Estimated by a model fitted to DFT

3C-SiC, As-on-C substitution immediately neighbouring S substituting for C by estimated HSE06 → binding energy (positive if they attract) (As_C(+1) + S_C(+2) + e⁻ → As_C–S_C(+2)) -0.66 eV